Crystal; Space group; Case; Theory; Remark; Valence band maximum below the vacuum level [eV]
CsCdAgS2; Cmme; (001) surface, from the bulk band edges; ML-HSE06; -; 3.73
(101) Co1 Fr3 I5 surface; I4/mcm, No. 140; from the bulk band edges; ML-HSE06; -; 6.34
(01-1) Hf3 La4 O12 surface; P-1, No. 2; from the bulk band edges; ML-HSE06; -; 6.73
(100) Cr1 Nd1 O1 S1 Se1 surface; C2/m, No. 12; from the bulk band edges; ML-HSE06; 4f levels left out; 5.56
ClO2F (chloryl fluoride); P2_12_12_1, No. 19; (001) surface plane, from the bulk band edges; ML-r²SCAN+rVV10; -; 8.81
(0001) C2 O2 Rb1 surface; R3m, No. 160; from the bulk band edges; ML-HSE06; -; 4.66
Ra3(PO4)2; R-3m; (0001) surface, from the bulk band edges; ML-r²SCAN; -; 4.45
(0001) Ba1 O24 Sn4 Sr3 Te4 surface; P312, No. 149; from the bulk band edges; ML-HSE06; -; 5.95
CsPO2S; P21/c; (111) surface, from the bulk band edges; ML-HSE06; -; 6.61
(011) N1 S3 Y3 surface; P1, No. 1; from the bulk band edges; ML-HSE06; -; 5.91
NH4AsO2 (ammonium metaarsenite); P2_1/c, No. 14; (010) surface plane, from the bulk band edges; ML-HSE06; -; 5.80
(001) Ba12 Ge1 O17 Sr4 surface; P-1, No. 2; from the bulk band edges; ML-r²SCAN; -; 2.39
(100) F6 Li1 Na1 Rb1 Tl1 surface; P2_1/c, No. 14; from the bulk band edges; ML-r²SCAN; -; 8.00
(10-1) C6H8O4Zn surface; P2/c, No. 13; from the bulk band edges; ML-r²SCAN; -; 6.68
SrMg2P2; P-3m1; (10-11) surface, from the bulk band edges; ML-r²SCAN+rVV10; -; 3.89
Bi2ZnSnO6; P21/c; (10-2) surface, from the bulk band edges; ML-r²SCAN; -; 5.71
Rb4NaNp3O12; Im-3m; (110) surface, from the bulk band edges; ML-r²SCAN; -; 5.32
(111) B6 Mn1 O18 Sc1 Sr6 surface; P-1, No. 2; from the bulk band edges; ML-r²SCAN+U; -; 4.96
(110) Co2 O5 V1 surface; C2/c, No. 15; from the bulk band edges; ML-HSE06; -; 7.64
(110) H2 I4 Zn1 surface; Pmn2_1, No. 31; from the bulk band edges; ML-HSE06; -; 6.86
(1-24) C32H32N6O2 surface; P-1, No. 2; from the bulk band edges; ML-HSE06; -; 5.72
Li2SrF4; I-4; (110) surface, from the bulk band edges; ML-r²SCAN; -; 8.39
MgB2C6; Cmce; (101) surface, from the bulk band edges; ML-HSE06; -; 5.27
(100) C6H7BrN2O3Ba surface; P2_1/c, No. 14; from the bulk band edges; ML-r²SCAN+rVV10; -; 5.98
Pb2(HF2)(AsF6)F2; P-1; (111) surface, from the bulk band edges; ML-r²SCAN+rVV10; -; 8.38
Zn3Fe2SiS8; P-4; (100) surface, from the bulk band edges; ML-HSE06; -; 7.37
InGa2LaO6; C2/c; (100) surface, from the bulk band edges; ML-HSE06; -; 7.71
(011) Al1 B1 Ba1 Ca1 F10 surface; P2_1/m, No. 11; from the bulk band edges; ML-r²SCAN; -; 9.34
(010) Ba2 Ni3 O20 Pr6 Ra3 Te1 surface; Cm, No. 8; from the bulk band edges; ML-HSE06; 4f levels left out; 4.60
(01-15) Ba1 Mg2 O12 Ti2 V2 surface; R-3, No. 148; from the bulk band edges; ML-HSE06; -; 8.51
(010) O4 Se1 Si1 Y2 surface; Pbcm, No. 57; from the bulk band edges; ML-HSE06; -; 5.90
(010) mullite-type Bi2Fe2Ga2O9 surface; -; from the bulk band edges; ML-HSE06; -; 6.47